Surrogate-model predictions

| crystal | symmetry | case | theory | remark | result |
|---|---|---|---|---|---|
| HfSiO4 | I41/amd | Ga on O's site next to Ta on Hf's site | ML-predicted hybrid DFT (HSE06) | shallow levels aren't counted | trap depth E_c − E_t (+2/+1) 4.46 eV |
| monoclinic zirconium dioxide | P21/c, no. 14 | titanium on the zirconium site next to potassium in an interstitial position (Ti_Zr–K_i) | surrogate hybrid DFT (HSE06) | shallow levels aren't counted | trap depth E_c − E_t (+1/0) 1.81 eV |
| zinc-blende CdTe | F-43m | P on Te's site next to interstitial Mn | estimated hybrid DFT (HSE06) | shallow levels aren't counted | trap depth E_c − E_t (+1/0) 0.81 eV |
| hexagonal boron nitride | - | boron-on-nitrogen antisite defect next to scandium on the boron site (B_N–Sc_B) | estimated hybrid DFT (HSE06) | shallow levels aren't counted | trap depth E_c − E_t (+2/+1) 4.33 eV |
| hexagonal germania | - | bromine on the oxygen site next to silicon on the germanium site (Br_O–Si_Ge) | ML-hybrid DFT (HSE06) | shallow levels aren't counted | trap depth E_c − E_t (+1/0) 0.54 eV |
| 4H-silicon carbide | - | chlorine on the carbon site next to fluorine on the silicon site (Cl_C–F_Si) | ML-estimated hybrid DFT (HSE06) | shallow levels aren't counted | trap depth E_c − E_t (+3/+2) 2.78 eV |
| wurtzite aluminum nitride | - | hafnium on the aluminum site next to indium on the aluminum site (Hf_Al–In_Al) | estimated hybrid DFT (HSE06) | shallow levels aren't counted | trap depth E_c − E_t (+1/0) 0.82 eV |
| rhombohedral perovskite LAO | - | indium on the aluminum site next to zirconium on the lanthanum site (In_Al–Zr_La) | estimated hybrid DFT (HSE06) | shallow levels aren't counted | trap depth E_c − E_t (+1/0) 0.6 eV |
| α-aluminum oxide | R-3c, no. 167 | hydrogen in an interstitial position next to nitrogen in an interstitial position (H_i–N_i) | estimated hybrid DFT (HSE06) | shallow levels aren't counted | trap depth E_c − E_t (+4/+3) 8.09 eV |
| 2H-tungsten disulphide | P63/mmc, no. 194 | aluminum on the tungsten site next to a vacant sulfur site (Al_W–Va_S) | ML-predicted hybrid DFT (HSE06) | shallow levels aren't counted | trap depth E_c − E_t (-2/-3) 0.42 eV |
| bixbyite indium(III) oxide | - | beryllium on the indium site next to scandium on the indium site (Be_In–Sc_In) | ML-estimated hybrid DFT (HSE06) | shallow levels aren't counted | trap depth E_c − E_t (+2/+1) 2.14 eV |
| 2H-tungsten diselenide | - | strontium on the tungsten site next to a vacant selenium site (Sr_W–Va_Se) | ML-estimated hybrid DFT (HSE06) | shallow levels aren't counted | trap depth E_c − E_t (-1/-2) 0.36 eV |
| wurtzite GaN | P63mc | interstitial Mn next to interstitial Ni | estimated hybrid DFT (HSE06) | shallow levels aren't counted | trap depth E_c − E_t (+3/+2) 2.28 eV |
| cubic Y2O3 | Ia-3 | Al on Y's site next to I on O's site | estimated hybrid DFT (HSE06) | shallow levels aren't counted | trap depth E_c − E_t (+2/+1) 4.83 eV |
| α-quartz SiO2 | P3221 | N on O's site next to interstitial O | ML-hybrid DFT (HSE06) | shallow levels aren't counted | trap depth E_c − E_t (0/-1) 4 eV |
| B4 zinc(II) oxide | - | carbon on the zinc site next to selenium on the oxygen site (C_Zn–Se_O) | estimated hybrid DFT (HSE06) | shallow levels aren't counted | trap depth E_c − E_t (+2/0) 0.39 eV |